Estimates, from a fitted model

Columns: ML-estimated lattice thermal conductivity [W/(m K)]; ML-estimated mean atomic volume [Å³/atom]; ML-estimated hardness [GPa]; ML-estimated Debye temperature [K]; ML-estimated melting point T_m [K]
Ga$_4$Se$_3$ [Pnnm] = 2.2 23.1 2.2 258 951
Yb$_{0.94}$Rh$_{0.3}$Ru$_{3.7}$Sb$_{12.07}$ = 1.4 23.2 4.7 255 1333
Sr$_{0.9212}$Ba$_{0.0188}$Fe$_4$Sb$_{12.08}$ = 1.8 22.7 4.3 290 1142
CeZn$_{0.14}$Cd$_{0.56}$Sb$_2$ = 1.2 28.2 2.8 208 1468
DyP$_2$Ag = 3.6 18.79 3.7 314 1425
Cu$_{0.01}$Bi$_2$Te$_{2.33}$Se$_{0.67}$ = 0.8 32.6 0.9 161 855
YAgSb = 2.0 24.0 2.5 248 1716
Bi$_2$SeI = 0.72 34.1 0.74 129 801
YbMg2S2 = 5.2 20.9 3.0 342 1755
Cu0.12Ag0.88InTe2 = 1.2 32.4 1.3 163 1002
CrGeS$_3$ = 6.2 19.46 3.4 293 1226
MnSi$_2$ (manganese disilicide) = 12 12.21 12 729 1498
Ba$_2$Cd$_2$P$_3$ = 1.7 27.1 3.0 253 1430
Ca0.2025S0.6075CoSb = 3.5 17.82 6.8 383 1320
IrWSb6 = 2.1 23.9 4.4 240 1261
Li$_2$MgHg$_2$GeTe$_6$ = 0.58 30.5 1.2 157 851
Li$_{0.6}$Sn$_{1.98}$Ge$_{0.02}$As$_2$ = 2.4 25.5 2.7 233 806
EuPSe$_{1.85}$Pd$_{1.15}$ = 1.9 21.8 3.2 204 1269
Hg5AlInSe8 = 0.49 27.0 1.0 153 1054
SCo$_{0.2}$Fe$_{0.8}$Bi [F$\bar{4}$3m] = 2.0 20.0 2.8 228 1048
Rh$_2$C$_3$ = 36 10.10 17 540 1648
TmAg0.03Cu2.97Te3 = 1.0 23.1 2.0 207 1313
TlHg$_3$S$_3$ = 0.40 25.0 0.57 119 711
Cr$_2$NiSb$_2$Te$_3$ = 2.3 22.8 2.8 207 1101